| Formula | Symmetry | Method | Remark | Result |
|---|---|---|---|---|
| cubic VRh3(110) on top of cubic GaP(110) | - | ML-r2SCAN+rVV10 | this method failed a lab check | ideal work of separation (W_sep) 3.63 J/m^2 |
| CsRb5BaSi8O20 | Cm | ML-r2SCAN | - | bulk elastic modulus 37.2 GPa |
| Ca6Mn3Ni9GeAs13 | P-4m2 | ML-r2SCAN | - | shear elastic modulus 40.8 GPa |
| TiN(001) on HfC(110) (rock salt structure) | - | ML-r2SCAN+rVV10 | this method failed a lab check | separation work 2.92 J/m^2 |